Formula	Symmetry	Theory	RMS Fermi velocity [×10⁵ m/s]
tetragonal Ca₃GaIn₁₂	No. 123	ML-r²SCAN	9
monoclinic Al₂InV₈	No. 12	ML-r²SCAN	1.4
rhombohedral Al₆Lu₂PtS₄	No. 166	ML-r²SCAN	6.4
monoclinic AlPd₂Zn₆	No. 12	ML-r²SCAN	10
monoclinic Fe₂Ga₈Mn	No. 12	ML-r²SCAN	3.4
orthorhombic AlAu₂Sr₈	No. 44	ML-r²SCAN	2.6
tetragonal MgNiPt₂	No. 139	ML-r²SCAN	5.1
monoclinic Al₆Ba₆ReV₆Y₂	No. 8	ML-r²SCAN	1.9
tetragonal GeIr₂Mg₃Rh₄Si₂	No. 82	ML-r²SCAN	5.8
orthorhombic Cu₅NiZn₂	No. 55	ML-r²SCAN	7.6
rhombohedral AsCZr₆	No. 148	ML-r²SCAN	2.4
orthorhombic B₄CaIr₆Y	No. 47	ML-r²SCAN	5.6